Neural-network predictions for real and hypothetical materials (not simulated directly).

compound & space group & case & method & remark & result \\
\hline
C$_{2}$H$_{8}$AsNO$_{3}$ & No. 4 & neutral O vacancy ($\mathrm{V_{O}}$), O-rich & ML-r²SCAN+U & - & formation energy 3.16 eV \\
MnTiO$_{3}$ (01-12) (R-3) deposited on MgO (100) (Fm-3m), coincidence cell 2 & - & - & ML-r²SCAN+rVV10 & this method failed a lab check & work of separation 1.52 J/m² \\
Ti$_{0.76}$Al$_{0.24}$O$_{1.88}$ glass & - & - & ML-r²SCAN+rVV10 & a learned potential made the glass & formation energy -3.28 eV/atom \\
Nb$_{3}$Ni$_{11}$As$_{4}$O$_{30}$ & No. 13 & - & ML-r²SCAN+U & - & mean electron effective mass 6.2 m_e \\
BaGa$_{7}$Ni$_{3}$Pd$_{21}$ & No. 2 & - & ML-r²SCAN, quasi-harmonic to first order & - & mean linear thermal expansion at 300 K by r2SCAN 13.6 10⁻⁶/K \\
Ti$_{0.52}$Si$_{0.33}$Zr$_{0.15}$O$_{2}$ glass & - & - & ML-r²SCAN with HSE06's shift & a learned potential made the glass; this method failed a lab check & predicted Tauc gap 4.33 eV \\
Sc2Pt on SiGe(110) & - & - & ML-r²SCAN with HSE06 band edges & this method failed a lab check & electron barrier 0.49 eV \\
Ba$_{4}$Al$_{3}$Te$_{5}$H$_{7}$ & No. 164 & - & ML-r²SCAN+rVV10 & - & mean electron effective mass 0.49 m_e \\
NbNi$_{3}$–Si (111) interface, with Ge segregation & - & - & ML-r2SCAN & - & interface energy 0.03 J/m² \\
YSc$_{5}$Rh$_{6}$ & No. 65 & (1 1 0) facet & ML-RPBE & - & adsorption energy of H by RPBE -0.67 eV \\
BaVS$_{3}$ & No. 194 & - & ML-r2SCAN & - & plasma frequency 1.51 eV \\
In$_{5}$Ge$_{3}$ & No. 11 & - & ML-r2SCAN & without LO-TO splitting & highest zone-center phonon frequency 192 cm-1 \\
La2YWO3N3 & P21 & - & ML-r²SCAN, quasi-harmonic to first order & - & mean linear thermal expansion at 300 K by r2SCAN 7.6 10⁻⁶/K \\
NiPtSi$_{2}$ & No. 26 & - & ML-r2SCAN & - & formation energy -0.58 eV/atom \\
Al0.1875Ga0.8125Sb/InAs on AlP(001) & - & - & ML-HSE06+SOC & this method failed a lab check & hole barrier from the first layer into the second 0.75 eV \\
C2/m Ni3Sn4(100) on Cc Cu2GeS3(010) & - & - & ML-r²SCAN+rVV10 with HSE06 band edges & this method failed a lab check & electron barrier 0.51 eV \\
LiAlSi$_{4}$O$_{10}$ & No. 26 & - & ML-r2SCAN & - & mean electron effective mass 0.57 m_e \\
SnHf$_{3}$N$_{4}$ & No. 166 & - & ML-r²SCAN, quasi-harmonic to first order & - & mean linear thermal expansion at 300 K by r2SCAN 7.9 10⁻⁶/K \\
Pr$_{3}$MoPt$_{8}$ & No. 20 & - & ML-r2SCAN & - & bulk modulus 170 GPa \\
Zr$_{0.77}$Ta$_{0.16}$Sr$_{0.07}$O$_{2.01}$ glass & - & - & ML-r²SCAN+rVV10 & a learned potential made the glass & formation energy -3.55 eV/atom \\
RbLaSnS$_{4}$ & No. 11 & (1 0 -1) facet & ML-r²SCAN+rVV10 & - & surface energy 0.31 J/m2 \\
BaNbV5O12 & Cmm2 & - & ML-r2SCAN & - & shear modulus 67 GPa \\
VAuO$_{2}$ & No. 166 & - & ML-r2SCAN & - & shear modulus 68 GPa \\
ZrSi (010) (Cmcm)/LaCuOSe (101) (P4/nmm) contact & - & - & ML-r²SCAN+rVV10 with HSE06 band edges & this method failed a lab check & electron barrier 1.56 eV \\